Approximate values from a learned model:

Ni7PdPt3 (0 1 1) (space group P1, triclinic) by ML-DFT-r2SCAN -> vacuum work function 4.70 eV
La3Tl3In3GaP10 (space group P21/m) by ML-DFT-HSE06 -> predicted E_gap 0.59 eV
LiCuAl2S4 (1 0 2) (space group I-42m, tetragonal), from the bulk band edges by ML-DFT-HSE06 -> ionisation energy 6.21 eV
Ba3Al2N4 (space group C2/c, monoclinic) by ML-DFT-r2SCAN -> effective mass (holes) 1.57 m0
KPd4As2 (10-17) (space group R-3m, rhombohedral) by ML-RPBE -> adsorption energy of atomic nitrogen at the GGA-RPBE level 1.28 eV
Nb3Pt/4H-SiC (000-1) stack by ML-DFT-r2SCAN -> interface energy E_int 1.60 J/m2
Li3La3Te2Se12 (space group Ia-3d, cubic), temperature: 300 by ML-DFT-r2SCAN -> lattice contribution to the thermal conductivity at 300 K (directional average, single isotope per element, r2SCAN + BTE) 1.38 W/mK
Pna21 MgGeN2 (010)/R-3m KLaO2 (10-14) heterostructure, fit 2 by ML-r2SCAN+rVV10 with HSE06 band edges -> band offset VBM(MgGeN2) − VBM(KLaO2) 0.87 eV
Ba2Li14Cu7Ni3Ge9 (space group P63/m) by ML-DFT-r2SCAN -> ΔEf -0.32 eV/atom
TiIr4Mg3 (space group I4/mmm, tetragonal) by ML-DFT-r2SCAN -> K0 187 GPa
Sc25Mo5N29 (space group P4/m, tetragonal) by ML-DFT-r2SCAN -> rigidity modulus 166 GPa
crystalline Ru3W–a-HfO2 interface, with 4.5 interfacial O atoms per nm² by ML-DFT-r2SCAN (remark: a learned potential made the glass; this method failed a lab check) -> effective work function 4.69 eV
La2Zn16Fe10Rh (space group Pmm2, orthorhombic) by ML-DFT-r2SCAN -> ΔEf -0.11 eV/atom
Fm-3m Ir (110)/Pmc21 AlGaN2 (010) [wurtzite (10-10)] interface by ML-r2SCAN+rVV10 with HSE06 band edges (remark: this method failed a lab check) -> barrier height ΦBn 2.31 eV
BaTaMoReTe3 (space group P21/m, monoclinic) by ML-DFT-r2SCAN -> intrinsic resistivity at 300 K 177 μΩ·cm
Ca3Sc4O9 (space group Cmm2) by ML-r2SCAN0 -> ion-clamped dielectric constant 3.63
SrZr0.75Sn0.25O3/KTaO3 heterojunction, (001) orientation, at the in-plane lattice constant of LSAT by an ML model of a dielectric-dependent hybrid+SOC (remark: this method failed a lab check) -> band offset CBM(KTaO3) − CBM(SrZr0.75Sn0.25O3) -2.39 eV
amorphous Al63Ge32Zr5 oxide by ML-r2SCAN+rVV10 (remark: a learned potential made the glass) -> modulus of elasticity 129 GPa
Ti3C2Al (space group Immm, orthorhombic) by ML-PBEsol+SOC -> intrinsic resistivity at 300 K 19.5 μΩ·cm
C17H18OU2 (space group Iba2, orthorhombic) by ML-DFT-HSE06 -> predicted E_gap 3.07 eV
amorphous Al90Zr10 oxynitride with 41% N by ML-r2SCAN with HSE06's shift (remark: a learned potential made the glass; this method failed a lab check) -> predicted optical band gap (Tauc) 4.09 eV
Co2Bi5GaB2 (space group P4/mbm, tetragonal), Bi_i migration, path: the easiest by ML-r2SCAN on a learned potential's paths -> activation barrier for hopping 0.32 eV
Y12Sb2As4S9 (space group Ibam, orthorhombic) by ML-DFT-r2SCAN -> ion-clamped dielectric constant 8.7
Hf2(BO4)(AsO4) (space group I-4, tetragonal) by ML-DFT-r2SCAN -> ion-clamped dielectric constant 4.38